ML estimates for materials that may not exist:

## amorphous Ge41Te40Se19
ML-r²SCAN with HSE06's shift results
remark: a learned potential made the glass; this method failed a lab check
estimated Tauc gap energy E<sub>T</sub>: 0.6 eV

## glassy 41.4SiO<sub>2</sub>–31ZrO<sub>2</sub>–14.9Al<sub>2</sub>O<sub>3</sub>–12.6TiO<sub>2</sub> (mol%)
ML-r²SCAN with HSE06's shift results
remark: a learned potential made the glass; this method failed a lab check
estimated Tauc gap energy E<sub>T</sub>: 4.6 eV

## melt-quenched amorphous Ge<sub>5</sub>Ga<sub>95</sub>
ML-r²SCAN with HSE06's shift results
remark: a learned potential made the glass; this method failed a lab check
estimated Tauc gap energy E<sub>T</sub>: 1.1 eV

## glassy 83SiO<sub>2</sub>–17SrO (mol%)
ML-r²SCAN with HSE06's shift results
remark: a learned potential made the glass; this method failed a lab check
estimated Tauc gap energy E<sub>T</sub>: 6.7 eV

## amorphous Ge33Se39Te28
ML-r²SCAN with HSE06's shift results
remark: a learned potential made the glass; this method failed a lab check
estimated Tauc gap energy E<sub>T</sub>: 0.9 eV

## glassy 66.3SiO<sub>2</sub>–26.7BaO–7Al<sub>2</sub>O<sub>3</sub> (mol%)
ML-r²SCAN with HSE06's shift results
remark: a learned potential made the glass; this method failed a lab check
estimated Tauc gap energy E<sub>T</sub>: 6.3 eV

## glassy Si<sub>22</sub>Ge<sub>20</sub>Te<sub>41</sub>Se<sub>17</sub>
ML-r²SCAN with HSE06's shift results
remark: a learned potential made the glass; this method failed a lab check
estimated Tauc gap energy E<sub>T</sub>: 1.0 eV

## amorphous As35Sn22Te43
ML-r²SCAN with HSE06's shift results
remark: a learned potential made the glass; this method failed a lab check
estimated Tauc gap energy E<sub>T</sub>: 0.4 eV

## glassy Nb<sub>0.9</sub>La<sub>0.1</sub>O<sub>0.96</sub>N<sub>0.96</sub>
ML-r²SCAN with HSE06's shift results
remark: a learned potential made the glass; this method failed a lab check
estimated Tauc gap energy E<sub>T</sub>: 2.9 eV

## glassy Si<sub>0.83</sub>La<sub>0.17</sub>O<sub>1.393</sub>N<sub>0.348</sub>
ML-r²SCAN with HSE06's shift results
remark: a learned potential made the glass; this method failed a lab check
estimated Tauc gap energy E<sub>T</sub>: 5.5 eV

## glassy Sb<sub>55</sub>Ge<sub>19</sub>Te<sub>26</sub>
ML-r²SCAN with HSE06's shift results
remark: a learned potential made the glass; this method failed a lab check
estimated Tauc gap energy E<sub>T</sub>: 0.3 eV

## glassy 61TiO<sub>2</sub>–20ZrO<sub>2</sub>–19HfO<sub>2</sub> (mol%)
ML-r²SCAN with HSE06's shift results
remark: a learned potential made the glass; this method failed a lab check
estimated Tauc gap energy E<sub>T</sub>: 4.2 eV

## glassy 70GeO<sub>2</sub>–30TiO<sub>2</sub> (mol%)
ML-r²SCAN with HSE06's shift results
remark: a learned potential made the glass; this method failed a lab check
estimated Tauc gap energy E<sub>T</sub>: 4.8 eV

## glassy Ge<sub>41</sub>Sb<sub>29</sub>Te<sub>30</sub>
ML-r²SCAN with HSE06's shift results
remark: a learned potential made the glass; this method failed a lab check
estimated Tauc gap energy E<sub>T</sub>: 0.3 eV

## amorphous Sc81Bi12Ti7 oxide
ML-r²SCAN with HSE06's shift results
remark: a learned potential made the glass; this method failed a lab check
estimated Tauc gap energy E<sub>T</sub>: 4.2 eV

## glassy Al<sub>0.43</sub>B<sub>0.33</sub>Y<sub>0.24</sub>O<sub>0.83</sub>N<sub>0.447</sub>
ML-r²SCAN with HSE06's shift results
remark: a learned potential made the glass; this method failed a lab check
estimated Tauc gap energy E<sub>T</sub>: 4.6 eV

## glassy La<sub>25</sub>Ge<sub>9</sub>Se<sub>66</sub>
ML-r²SCAN with HSE06's shift results
remark: a learned potential made the glass; this method failed a lab check
estimated Tauc gap energy E<sub>T</sub>: 2.2 eV

## glassy 71ZrO<sub>2</sub>–23.2Al<sub>2</sub>O<sub>3</sub>–5.8Nb<sub>2</sub>O<sub>5</sub> (mol%)
ML-r²SCAN with HSE06's shift results
remark: a learned potential made the glass; this method failed a lab check
estimated Tauc gap energy E<sub>T</sub>: 4.6 eV

## glassy Al<sub>0.44</sub>Si<sub>0.34</sub>La<sub>0.15</sub>Hf<sub>0.07</sub>O<sub>0.962</sub>N<sub>0.495</sub>
ML-r²SCAN with HSE06's shift results
remark: a learned potential made the glass; this method failed a lab check
estimated Tauc gap energy E<sub>T</sub>: 4.7 eV

## glassy 55.2Al<sub>2</sub>O<sub>3</sub>–40ZrO<sub>2</sub>–4.8B<sub>2</sub>O<sub>3</sub> (mol%)
ML-r²SCAN with HSE06's shift results
remark: a learned potential made the glass; this method failed a lab check
estimated Tauc gap energy E<sub>T</sub>: 5.5 eV

## glassy Ge<sub>36</sub>Ti<sub>21</sub>Se<sub>43</sub>
ML-r²SCAN with HSE06's shift results
remark: a learned potential made the glass; this method failed a lab check
estimated Tauc gap energy E<sub>T</sub>: 1.2 eV

## amorphous Ti53Ta28Si19 oxide
ML-r²SCAN with HSE06's shift results
remark: a learned potential made the glass; this method failed a lab check
estimated Tauc gap energy E<sub>T</sub>: 4.3 eV

## glassy 69.3ZrO<sub>2</sub>–30.7Lu<sub>2</sub>O<sub>3</sub> (mol%)
ML-r²SCAN with HSE06's shift results
remark: a learned potential made the glass; this method failed a lab check
estimated Tauc gap energy E<sub>T</sub>: 5.2 eV

## amorphous Ge70Fe30 oxide
ML-r²SCAN with HSE06's shift results
remark: a learned potential made the glass; this method failed a lab check
estimated Tauc gap energy E<sub>T</sub>: 4.5 eV

## glassy Si<sub>0.71</sub>Zr<sub>0.23</sub>Al<sub>0.06</sub>O<sub>1.133</sub>N<sub>0.558</sub>
ML-r²SCAN with HSE06's shift results
remark: a learned potential made the glass; this method failed a lab check
estimated Tauc gap energy E<sub>T</sub>: 4.0 eV

## amorphous Sb84Si16 oxide
ML-r²SCAN with HSE06's shift results
remark: a learned potential made the glass; this method failed a lab check
estimated Tauc gap energy E<sub>T</sub>: 3.2 eV

## glassy Si<sub>0.83</sub>Y<sub>0.09</sub>Zr<sub>0.08</sub>O<sub>0.34</sub>N<sub>1.077</sub>
ML-r²SCAN with HSE06's shift results
remark: a learned potential made the glass; this method failed a lab check
estimated Tauc gap energy E<sub>T</sub>: 3.7 eV

## amorphous Zn54W22Ge13Si11 oxide
ML-r²SCAN with HSE06's shift results
remark: a learned potential made the glass; this method failed a lab check
estimated Tauc gap energy E<sub>T</sub>: 4.2 eV

## amorphous Bi76Si24 oxide
ML-r²SCAN with HSE06's shift results
remark: a learned potential made the glass; this method failed a lab check
estimated Tauc gap energy E<sub>T</sub>: 3.5 eV

## glassy As<sub>20</sub>Sb<sub>6</sub>Te<sub>41</sub>Se<sub>33</sub>
ML-r²SCAN with HSE06's shift results
remark: a learned potential made the glass; this method failed a lab check
estimated Tauc gap energy E<sub>T</sub>: 0.8 eV

## amorphous Pb62Ti22Nb16 oxide
ML-r²SCAN with HSE06's shift results
remark: a learned potential made the glass; this method failed a lab check
estimated Tauc gap energy E<sub>T</sub>: 3.3 eV

## glassy 71.8SiO<sub>2</sub>–15.4B<sub>2</sub>O<sub>3</sub>–12.8Nb<sub>2</sub>O<sub>5</sub> (mol%)
ML-r²SCAN with HSE06's shift results
remark: a learned potential made the glass; this method failed a lab check
estimated Tauc gap energy E<sub>T</sub>: 4.9 eV